Machine-learning estimates, not calculations

{"formula": "ordered Hf0.5Zr0.5O2", "sg": "Pc", "case": "S_O-Y_Zr associate, ordered alloy", "xc": "surrogate HSE", "pair binding energy for S_O^6+ + Y_Zr^- ⇌ (S_O–Y_Zr)^5+ (positive = bound) [eV]": 1.18}
{"formula": "wurtzite AlN", "sg": "P63mc", "case": "As on N's site next to interstitial Na", "xc": "ML-estimated HSE", "remark": "shallow levels aren't counted", "triple donor level (3+/2+) above E_v [eV]": 0.21}
{"formula": "alpha-tin monoxide", "sg": "P4/nmm", "case": "Cl_O-In_Sn associate", "xc": "ML-HSE", "pair binding energy for Cl_O^+ + In_Sn^- ⇌ (Cl_O–In_Sn)^0 (positive = bound) [eV]": 0.36}
{"formula": "zinc-blende gallium arsenide", "case": "Te_As-O_i associate", "xc": "ML-estimated HSE", "pair binding energy for Te_As^+ + O_i^0 ⇌ (Te_As–O_i)^+ (positive = bound) [eV]": 0.05}
{"formula": "α-quartz silica", "sg": "P3221", "case": "Li_Si-P_Si associate", "xc": "estimated HSE", "remark": "shallow levels aren't counted", "donor level (+/0) above E_v [eV]": 1.4}
{"formula": "bixbyite indium oxide", "sg": "Ia-3", "case": "Ca_In-Ti_In associate", "xc": "estimated HSE", "pair binding energy for Ca_In^- + Ti_In^+ ⇌ (Ca_In–Ti_In)^0 (positive = bound) [eV]": 0.57}
{"formula": "disilicon dinitride oxide (Si2N2O)", "sg": "Cmc21", "case": "As_O-V_N associate", "xc": "surrogate HSE", "pair binding energy for As_O^0 + V_N^+ ⇌ (As_O–V_N)^+ (positive = bound) [eV]": 1.28}
{"formula": "anatase TiO2", "sg": "I41/amd", "case": "Al on Ti's site next to interstitial Co", "xc": "ML-HSE", "remark": "shallow levels aren't counted", "donor level (+/0) below E_c [eV]": 0.67}